Approximate values: calculated results with some random noise added.

Approximate r²SCAN predicts the minimum energy found with respect to the nearest pair for charge 0 and defect–defect distance 3.64 Å for the C–Ge complex (CN–GeAl) in w-AlN to be 1.08 eV.
When Na as an interstitial at the interface of Si0.5Ge0.5 on Ge(001) (1.55×10¹⁴ per cm²) (remark: the alloy is an ordered stand-in) is treated with approximate HSE, the partition energy in Si0.5Ge0.5 relative to Ge is 0.01 eV.
System: Ca3Fe on amorphous HfO2 (remark: a learned potential made the glass); functional: approximate r²SCAN; work of separation W_sep without relaxation: about 3.47 J/m2.
Estimated barrier height for electrons going from Si to Ge for the Ge-on-Si(001) heterointerface (approximate r²SCAN): 0.4 eV.
When the Mg–O complex (MgB–ON) in h-BN is treated with approximate HSE, the association energy (isolated defects minus complex) for (Mg_B–O_N)^{0} formed from Mg_B^{-} + O_N^{+} is about 3.46 eV.
Q: What is the approximate r²SCAN (VASP, relaxed, spin orbit: False) segregation energy E_seg from the bulk for the Si-site antimony dopant surrounded by 7 Ti and 1 Ge within amorphous Ti0.50(Si,Ge)0.50 in contact with Si0.5Ge0.5 (site 5, sample 21)? A: -1.4 eV.
Checked the approximate HSE association energy (isolated defects minus complex) for neutral pair from neutral constituents for the Ge–O complex (Ge_Si–O_i) in alpha-quartz SiO2 (P3_221) and got about 0.4 eV.
